Properties predicted by machine learning for known or invented materials

| compound | functional | result |
|---|---|---|
| TiC(100) on a Ce5Al3Ge(10-10) [P63/mcm] substrate | ML-r2SCAN+rVV10 | work function difference (TiC minus Ce5Al3Ge) 0.91 eV |
| Fm-3m Ca(100) on Fm-3m Cu(110) | ML-r2SCAN+rVV10 | work function difference (Ca minus Cu) -1.72 eV |
| C2/m NbTe2(20-1) on Pmn21 WTe2(001) | ML-r2SCAN+rVV10 | work function difference (NbTe2 minus WTe2) 0.35 eV |
| Fm-3m ZrB12(111) on C2/m TaAs2(20-1) | ML-r2SCAN+rVV10 | work function difference (ZrB12 minus TaAs2) 0.54 eV |
| PdCoO2(01-12) on a SrSn2As2(0001) substrate, coincidence cell 2 | ML-r2SCAN+rVV10 | work function difference (PdCoO2 minus SrSn2As2) 1.28 eV |
| Fd-3m HfMo2(111) on P-3m1 Ni2In3(01-11) | ML-r2SCAN+rVV10 | work function difference (HfMo2 minus Ni2In3) 0.40 eV |
| I4/mmm In(101) on P6/mmm LaCu2(0001) | ML-r2SCAN+rVV10 | work function difference (In minus LaCu2) -0.22 eV |
| Pd(110) on a TaIr3(100) substrate, coincidence cell 2 | ML-r2SCAN+rVV10 | work function difference (Pd minus TaIr3) -0.10 eV |